Formula	Method	Remark	Material density [g cm⁻³]
amorphous Co51B44W5	ML-r²SCAN	a learned potential made the glass	8.53
tantalum hafnium oxide glass (Hf/(Ta+Hf) = 0.25)	ML-r2SCAN+rVV10	a learned potential made the glass	7.98